Surrogate-model predictions

The F-Co pair (F_i–Co_i) in monoclinic hafnia [P21/c] was studied in ML-HSE, where its binding energy (positive if they attract) (between neutral defects) equals 3.37 eV.
Within ML-r²SCAN, O migration by the vacancy mechanism in SiC [P63mc] (4H, on C's site, paired with a vacancy of C, charge +1) is found to have a migration barrier of 3.75 eV.